Compound, Symmetry, Method, ρλ product along the least favorable axis [×10⁻¹⁶ Ω m²]
BaPt₅In₂, "Immm, orthorhombic", ML-r2SCAN, 24.8
La3Ta5Ti3Bi7, Cm, ML-r2SCAN, 99
Fe₃Si₂Ag₃Rh₅, "C2/m, monoclinic", ML-r2SCAN, 23.6
In3Mg3ReCuAl, P-6, ML-r2SCAN, 24.4
Mn₄InAlC₂, "P6̄m2, hexagonal", ML-r2SCAN, 66
Zr₃Co₈Ge, "R3m, rhombohedral", ML-r2SCAN, 27.0
In₄Au₂Ag, "R3̄m, rhombohedral", ML-r2SCAN, 14.7
Th₆Mn₂Si₁₀Ni₅Ge₂, "Fdd2, orthorhombic", ML-r2SCAN, 70
Y₃MnGa₃Sn₂, "P6̄2m, hexagonal", ML-r2SCAN, 38.1
BaTi₂₈Be₂₁Zn₅Co₇, "R3̄m, rhombohedral", ML-r2SCAN, 50.1
TaAs, Cmcm, ML-r2SCAN, 27.9
LaAuNiFeO₆, "Cm, monoclinic", ML-r²SCAN+U, 236
YScCu, "C2/m, monoclinic", ML-r2SCAN, 32.2
Al10Zn3Rh3, Pnnm, ML-r2SCAN, 41.1
Ti₆Mn₃Cr₃RhSe₂₀, "P4̄m2, tetragonal", ML-r2SCAN, 188
La₃Dy₃GaSe₆, "P3m1, trigonal", ML-r²SCAN+rVV10, 33.1